ML-r2SCAN meta-GGA predicts that Fe2IrZr (P4/mmm) has an imaginary part of the interband dielectric function at 0.75 eV of 36.9.
ML-r2SCAN meta-GGA predicts that Cr2Ir5Ni (Pbam) has an imaginary part of the interband dielectric function at 0.75 eV of 63.
ML-r2SCAN meta-GGA predicts that Ga2TaZr2 (Cm) has an imaginary part of the interband dielectric function at 0.75 eV of 36.0.
ML-r2SCAN meta-GGA predicts that BCMn3Si2Ta3 (Cmcm) has an imaginary part of the interband dielectric function at 0.75 eV of 47.4.